| formula | symmetry | system | method | remark | result |
|---|---|---|---|---|---|
| Ga0.8125In0.1875As/Ga0.6875In0.3125P heterojunction, strained to InP (001) | - | - | ML-HSE06 + SOC | this method failed a lab check | electron barrier from the first layer into the second 0.45 eV |
| Nb3Zr/amorphous SiO2 interface | - | - | ML-r2SCAN | a learned potential made the glass | unrelaxed work of separation 2.57 J/m² |
| Pd5La3 | Cmmm | - | ML-r2SCAN | - | shear modulus 20.8 GPa |
| Zr2CrAg | P4mm | (001) surface | ML-r2SCAN | - | surface energy 1.33 J/m² |